Estimated by a model fitted to DFT

| Formula | Theory | Remark | Work of separation per unit area [J/m²] |
|---|---|---|---|
| SrSnO3(001) (Pnma)/LaRhO3(001) (Pnma) | ML-predicted r2SCAN+rVV10 | - | 3.18 |
| Rh(111) (Fm-3m)/Nb2GaC(0001) (P6_3/mmc) | ML-predicted r2SCAN+rVV10 | - | 6.04 |
| R-3 MgPSe3(0001) on P63/mmc MoS2(0001) | ML-predicted r2SCAN+rVV10 | - | 0.27 |
| F-43m CdS(110) on P3121 GeO2(10-11) | ML-predicted r2SCAN+rVV10 | - | 0.81 |
| ScRh3(100) (Pm-3m)/MgGeAs2(001) (I-42d) | ML-predicted r2SCAN+rVV10 | this method failed a lab check: work of separation | 3.28 |
| Na(100) (Im-3m)/InP(100) (F-43m) | ML-predicted r2SCAN+rVV10 | this method failed a lab check: work of separation | 1.68 |
| MoSi2(001) (I4/mmm)/CdS(100) (F-43m) | ML-predicted r2SCAN+rVV10 | this method failed a lab check: work of separation | 1 |
| NdZn(110) (Pm-3m)/LuRh2(100) (Fd-3m) | ML-predicted r2SCAN+rVV10 | - | 3.17 |
| NbC(100) (Fm-3m)/ScPt3(110) (Pm-3m) | ML-predicted r2SCAN+rVV10 | - | 3.08 |
| I4/mmm Y2BiO2(001) on R-3m RbTmO2(10-11) | ML-predicted r2SCAN+rVV10 | this method failed a lab check: work of separation | 0.54 |
| P63/mmc Mo2GaC(0001) on Pm-3m NbRh3(110) | ML-predicted r2SCAN+rVV10 | - | 5.15 |
| K2PtCl6(111) (Fm-3m)/LaOF(101) (P4/nmm) | ML-predicted r2SCAN+rVV10 | - | 0.6 |
| TiRe(100) (Pm-3m)/TbTe(100) (Fm-3m) | ML-predicted r2SCAN+rVV10 | - | 2.71 |
| P42/mnm CrO2(110) on C2/m HgCdO2(11-1) | ML-predicted r2SCAN+rVV10 | this method failed a lab check: work of separation | 1.22 |
| Fm-3m Pt(111) on Fm-3m YH2(110) | ML-predicted r2SCAN+rVV10 | - | 3.09 |
| P63mc CdBr2(0001) on R-3m NaYS2(0001) | ML-predicted r2SCAN+rVV10 | - | 0.31 |
| Mg(0001) (P6_3/mmc)/SrCN2(01-12) (R-3m) | ML-predicted r2SCAN+rVV10 | this method failed a lab check: work of separation | 0.51 |
| TiO2(112) (I4_1/amd)/LaAlO3(01-12) (R-3c) | ML-predicted r2SCAN+rVV10 | - | 1.96 |
| P4/mmm TiAl(110) on P21/c MoO2(010) | ML-predicted r2SCAN+rVV10 | - | 2.91 |
| Y4C5(110) (Pbam)/Ti2N(111) (P4_2/mnm) | ML-predicted r2SCAN+rVV10 | - | 2.93 |
| ZrAl3(001) (I4/mmm)/SnO(001) (P4/nmm) | ML-predicted r2SCAN+rVV10 | this method failed a lab check: work of separation | 1.31 |
| BaMoO3(100) (Pm-3m)/Ca4P2O(001) (I4/mmm) | ML-predicted r2SCAN+rVV10 | this method failed a lab check: work of separation | 1.81 |
| MgCu2(111) (Fd-3m)/Pb(100) (Fm-3m) | ML-predicted r2SCAN+rVV10 | - | 1.77 |
| PtSn(10-10) (P6_3/mmc)/NdGa2(10-11) (P6/mmm) | ML-predicted r2SCAN+rVV10 | - | 1.91 |